At the ML-r²SCAN level, the (11-20) surface of Ba15TaAlBiO20 [R3m] shows a work function φ of 2.03 eV. According to ML-HSEsol, Y₇TaW₁₂O₄₈ [P1, No. 1] has an estimated bandgap of 1.21 eV. According to ML-r²SCAN, Ti₆Pb₃O₂ [I4/mmm, No. 139] has a shear modulus of 32.2 GPa. According to ML-r2SCAN+U, Ca2ScMnCuPd3O10 [P21/c] has a shear modulus of 63 GPa. At the ML model of a learned potential level, Al₀.₆₁Y₀.₁₉Si₀.₂O₁.₆ glass shows a ρ of 3.27 g/cm3. According to ML-r2SCAN+rVV10, KCaAgGeBr6 [Pnma] has an estimated bandgap of 3.05 eV. At the ML model of the study of a defect (r2SCAN+rVV10, against HSE06's band edges) level, a Bi monovacancy in Bi₃YS₆ [R3̄, No. 148] (remark: further charges may be stable) shows a mid-gap defect formation energy in the most favourable chemical-potential limit of 1.21 eV. At the ML-r²SCAN level, PrP [P6̄2m, No. 189] shows a high-frequency dielectric constant ε∞ (r2SCAN) of 13.8.